Estimates, from a fitted model

For each compound: ML-estimated highest phonon frequency [cm⁻¹]; ML-estimated average atomic volume [Å³]; ML-estimated fusion temperature [K]
Mg<sub>2</sub>As<sub>0.58</sub>P<sub>1.42</sub>O<sub>7</sub>: 1200 11.06 1450
ZrSnS<sub>4</sub> (Cmc2<sub>1</sub>): 360 22.8 1258
Mg<sub>2</sub>As<sub>1.38</sub>P<sub>0.62</sub>O<sub>7</sub>: 1100 11.46 1452
BaY<sub>2</sub>Si<sub>2</sub>PdO<sub>9</sub>: 990 13.81 1927
VFeWO7: 1000 14.24 1313
BaNa<sub>4</sub>O<sub>3</sub>: 370 16.51 1343
In0.1Al0.9As: 380 23.1 1678
Cs<sub>2</sub>Sr(SeO<sub>4</sub>)<sub>2</sub>: 900 18.35 1075
H9MnRb2: 2000 13.87 572
ordered Cs<sub>0.2</sub>Na<sub>1.8</sub>Te: 180 32.9 1165
Eu<sub>2</sub>Ir<sub>2</sub>S<sub>7</sub>: 380 19.40 1596
La<sub>2</sub>CrFeO<sub>6</sub>: 690 11.95 2281
Tl<sub>3</sub>CoO<sub>2</sub> (Pnma): 470 20.3 879
Al<sub>7</sub>HO<sub>14</sub>Pr<sub>2</sub>: 1400 10.83 1851
KYFe<sub>3</sub>S<sub>5</sub>: 390 21.4 1405
MgCr<sub>2</sub>Se<sub>4</sub>: 310 21.6 1541